ML estimates for real and hypothetical materials.

Task: estimate the ML-HSE06 + SOC result for the In₀.₃₁₂₅Al₀.₆₈₇₅As₀.₆₈₇₅Sb₀.₃₁₂₅–In₀.₁₈₇₅Al₀.₈₁₂₅As₀.₆₈₇₅Sb₀.₃₁₂₅ heterointerface grown on GaP(001).
Answer: estimated band gap Eg of the second layer 0.86 eV

Task: estimate the ML-HSE06 + SOC result for the InAs₁₋ₓPₓ (x = 0.25)–gallium antimonide heterointerface grown on GaAs₀.₇₅Sb₀.₂₅(001).
Answer: estimated band gap Eg of the second layer 0.606 eV

Task: estimate the ML-HSE06 + SOC result for the germanium–Si₁₋ₓGeₓ (x = 0.5) heterointerface grown on In₀.₁₈₇₅Al₀.₈₁₂₅As(001).
Answer: estimated band gap Eg of the second layer 0.65 eV

Q: What does ML-HSE06 + SOC give for the Al₀.₃₁₂₅Ga₀.₆₈₇₅As₀.₀₆₂₅Sb₀.₉₃₇₅–InAs₁₋ₓPₓ (x = 0.9375) heterointerface grown on InP(001)?
A: The estimated band gap Eg of the second layer is 1.30 eV.

Q: What does ML-HSE06 + SOC give for the Si₁₋ₓGeₓ (x = 0.625)–germanium heterointerface grown on Si₀.₅Ge₀.₅(110)?
A: The estimated band gap Eg of the second layer is 0.560 eV.

Task: estimate the ML-HSE06 + SOC result for the InₓAl₁₋ₓAs (x = 0.5625)–In₀.₄₃₇₅Ga₀.₅₆₂₅As₀.₅₆₂₅P₀.₄₃₇₅ heterointerface grown on GaAs(110).
Answer: estimated band gap Eg of the second layer 1.32 eV

Task: estimate the ML-HSE06 + SOC result for the ZnₓCd₁₋ₓSe (x = 0.4375)–AlAs₁₋ₓSbₓ (x = 0.8125) heterointerface grown on InP(001).
Answer: estimated band gap Eg of the second layer 1.25 eV

Q: What does ML-HSE06 + SOC give for the InAs₁₋ₓPₓ (x = 0.9375)–AlₓGa₁₋ₓSb (x = 0.6875) heterointerface grown on In₀.₇₅Al₀.₂₅As(001)?
A: The estimated band gap Eg of the second layer is 1.15 eV.